# Output of a DFT surrogate for known or invented materials

crystal & method & remark & result \\
\hline
Fm-3m KF(100) on R-3m KLaS2(0001) & ML-r²SCAN+rVV10 with HSE06 band edges & - & valence band offset of KF with respect to KLaS$_2$ -3.48 eV \\
P4$_1$2$_1$2 SiO$_2$(100)/Cmc2$_1$ Sr$_2$Nb$_2$O$_7$(010) interface & ML-r²SCAN+rVV10 with HSE06 band edges & - & valence band offset of SiO$_2$ with respect to Sr$_2$Nb$_2$O$_7$ -0.26 eV \\
Fm-3m SnTe(100) on Fm-3m K2SnCl6(100) & ML-r²SCAN+rVV10 with HSE06 band edges & - & valence band offset of SnTe with respect to K$_2$SnCl$_6$ 3.25 eV \\
I-43m Ca4Al6O13(100) on P-4m2 InGaSb2(001) [zincblende (100)] & ML-r²SCAN+rVV10 with HSE06 band edges & - & valence band offset of Ca$_4$Al$_6$O$_{13}$ with respect to InGaSb$_2$ -3.80 eV \\
P4/nmm NaMgAs(001)/P$\bar{3}$m1 Nd$_2$O$_3$(0001) interface & ML-r²SCAN+rVV10 with HSE06 band edges & 4f levels left out & valence band offset of NaMgAs with respect to Nd$_2$O$_3$ 2.70 eV \\
R3m InSe(0001) on P-4m2 InGaSb2(112) [zincblende (110)] & ML-r²SCAN+rVV10 with HSE06 band edges & - & valence band offset of InSe with respect to InGaSb$_2$ -1.11 eV \\
Fm$\bar{3}$m SrS(100)/R$\bar{3}$m RbLaSe$_2$(11$\bar{2}$0) interface & ML-r²SCAN+rVV10 with HSE06 band edges & - & valence band offset of SrS with respect to RbLaSe$_2$ -0.37 eV \\
F$\bar{4}$3m CdS(110)/I4$_1$/amd ZrSiO$_4$(100) interface & ML-r²SCAN+rVV10 with HSE06 band edges & - & valence band offset of CdS with respect to ZrSiO$_4$ 2.47 eV \\
F-43m CdTe(110) on P-4m2 Ga2AsP(001) [zincblende (100)] & ML-r²SCAN+rVV10 with HSE06 band edges & - & valence band offset of CdTe with respect to Ga$_2$AsP -0.37 eV \\
I$\bar{4}$2d AgInTe$_2$(001)/Pnma BaCu$_2$S$_2$(100) interface & ML-r²SCAN+rVV10 with HSE06 band edges & - & valence band offset of AgInTe$_2$ with respect to BaCu$_2$S$_2$ 0.31 eV \\
P6$_3$/mmc MoS$_2$(0001)/R$\bar{3}$c InF$_3$(10$\bar{1}$4) interface & ML-r²SCAN+rVV10 with HSE06 band edges & - & valence band offset of MoS$_2$ with respect to InF$_3$ 4.87 eV \\
Pca2$_1$ ZrO$_2$(100)/P4$_2$/mmc PtS(001) interface, lattice match 2 & ML-r²SCAN+rVV10 with HSE06 band edges & - & valence band offset of ZrO$_2$ with respect to PtS -2.33 eV \\
Fm$\bar{3}$m Na$_2$S(111)/Pn$\bar{3}$m SiC$_2$N$_4$(100) interface & ML-r²SCAN+rVV10 with HSE06 band edges & - & valence band offset of Na$_2$S with respect to SiC$_2$N$_4$ 1.06 eV \\
P3121 BeF2(10-11) on Pnma SrZrO3(001) & ML-r²SCAN+rVV10 with HSE06 band edges & - & valence band offset of BeF$_2$ with respect to SrZrO$_3$ -3.78 eV \\
Fm$\bar{3}$m SrF$_2$(111)/P6$_3$mc CdSe(11$\bar{2}$0) interface, lattice match 2 & ML-r²SCAN+rVV10 with HSE06 band edges & - & valence band offset of SrF$_2$ with respect to CdSe -3.93 eV \\
P6$_3$/mmc InGaO$_3$(0001)/Pnma Cd$_2$GeAs$_4$(100) interface & ML-r²SCAN+rVV10 with HSE06 band edges & - & valence band offset of InGaO$_3$ with respect to Cd$_2$GeAs$_4$ -3.15 eV \\
F$\bar{4}$3m ZnSe(110)/Pm$\bar{3}$m ScF$_3$(100) interface & ML-r²SCAN+rVV10 with HSE06 band edges & - & valence band offset of ZnSe with respect to ScF$_3$ 5.30 eV \\
R3m MoS$_2$(0001)/F$\bar{4}$3m BeS(110) interface & ML-r²SCAN+rVV10 with HSE06 band edges & - & valence band offset of MoS$_2$ with respect to BeS 1.47 eV \\
Pa$\bar{3}$ RuSe$_2$(100)/P6$_3$/mmc MoTe$_2$(0001) interface & ML-r²SCAN+rVV10 with HSE06 band edges & - & valence band offset of RuSe$_2$ with respect to MoTe$_2$ -0.49 eV \\
I4$_1$/amd ThSiO$_4$(100)/Pnma SnSe(100) interface & ML-r²SCAN+rVV10 with HSE06 band edges & - & valence band offset of ThSiO$_4$ with respect to SnSe -3.68 eV \\
F$\bar{4}$3m ZnSe(110)/Pnma TmCO$_3$(001) interface & ML-r²SCAN+rVV10 with HSE06 band edges & 4f levels left out & valence band offset of ZnSe with respect to TmCO$_3$ 1.50 eV \\
P$\bar{3}$m1 HfSe$_2$(0001)/Pnma Ca$_3$SiO(001) interface & ML-r²SCAN+rVV10 with HSE06 band edges & - & valence band offset of HfSe$_2$ with respect to Ca$_3$SiO -0.97 eV \\
Fm$\bar{3}$m BaTe(100)/I4/mmm Ca$_4$Bi$_2$O(001) interface & ML-r²SCAN+rVV10 with HSE06 band edges & - & valence band offset of BaTe with respect to Ca$_4$Bi$_2$O -1.52 eV \\
R$\bar{3}$m Cs$_2$O(0001)/Fm$\bar{3}$m SrF$_2$(110) interface, lattice match 2 & ML-r²SCAN+rVV10 with HSE06 band edges & - & valence band offset of Cs$_2$O with respect to SrF$_2$ 5.99 eV \\